{"compound": "MnGa4Cu3O10", "space_group": "P4/mbm", "system": "(110) surface", "method": "ML-r2SCAN meta-GGA", "ionization potential [eV]": 5.08}
{"compound": "Ti3Ga2O7S2 (100) surface", "space_group": "Cmc21", "method": "ML-r2SCAN meta-GGA", "ionization potential [eV]": 6.85}
{"compound": "In2Zn6SO8 (112) surface", "space_group": "P-1", "method": "ML-r2SCAN meta-GGA", "ionization potential [eV]": 6.01}
{"compound": "Ru3Ba2S8 (100) surface", "space_group": "C2/m", "method": "ML-r2SCAN meta-GGA", "ionization potential [eV]": 2.51}
{"compound": "ScYSrTe4 (11-1) surface", "space_group": "P2/m", "method": "ML-r2SCAN meta-GGA", "ionization potential [eV]": 5.09}
{"compound": "V3Sc5N10 (151) surface", "space_group": "C2/m", "method": "ML-r2SCAN meta-GGA", "ionization potential [eV]": 4.62}
{"compound": "ZnGe14Te4S3 (10-12) surface", "space_group": "P-3m1", "method": "ML-r²SCAN+rVV10", "ionization potential [eV]": 4.74}
{"compound": "Sr2Mn5Si8O22F2", "space_group": "C2/m", "system": "(110) surface", "method": "ML-r2SCAN meta-GGA", "ionization potential [eV]": 4.90}